| crystal | space group | theory | hole-band spin splitting [meV] |
|---|---|---|---|
| AgAuTi$_2$Te$_4$ | I$\bar{4}$2m, no. 121 | ML-r²SCAN + SOC | 28.70 |
| Pt$_2$ZrO$_6$ | P$\bar{3}$1m, no. 162 | ML-r²SCAN + SOC | 0.00 |